Estimates for ideal, clean interfaces

formula, theory, remark, work of separation [J/m²]
anti-CdI2-structured Nb2C(01−12)/Sr(001) interface, surrogate r2SCAN+rVV10, "this method has passed no lab check, and failed one on pairs that react", 1.48
P4/mmm TaRu(101) on top of P4/nmm BaHI(001), surrogate r2SCAN+rVV10, this method failed a lab check: work of separation, 0.7